Surrogate-model predictions

HfO2 (Pca21), Fe on Hf's site next to interstitial Hf / surrogate HSE06 hybrid DFT (remark: shallow levels aren't counted) / transition level above valence band (-2/-3) 5.48 eV
4H-SiC (P63mc), F on C's site next to Li on C's site / estimated HSE06 hybrid DFT / binding energy (positive if they attract) (between neutral defects) 4.81 eV